Estimates, from a fitted model

# ML-estimated fundamental band gap [electron volts]; ML-estimated room-temperature thermal conductivity [W m⁻¹ K⁻¹]; ML-estimated atomic volume [Å³]
Gd4GaSb0.96As0.04S9 is 2.3 0.8 22.2
K0.34Rb0.66Cl is 8.2 2.1 34.2
MgNb2Rb2Se11 is 1.4 0.72 28.2
Tl2Sb8Se3 is 0.62 0.64 29.8
Cs2P2PtSe6 is 1.6 0.68 31.1
Rb2P1.88Ge0.12PdSe6 is 1.6 0.79 29.4
BaK1.9Rb0.1S2 is 3.5 1.8 32.9
CuLu0.25B1.75O4 is 3.2 6.2 9.40